a-Si₀.₇₉Al₀.₁₁La₀.₁O₁.₃₃N₀.₃₈
functional: ML-HSE06 hybrid DFT
remark: a learned potential made the glass
predicted gap with tail states: 4.67 eV